Values estimated by a neural network for known or invented materials (not calculations).

* ZrB2/GaN(10-10) interface: ML-r2SCAN interface energy 1.70 J/m²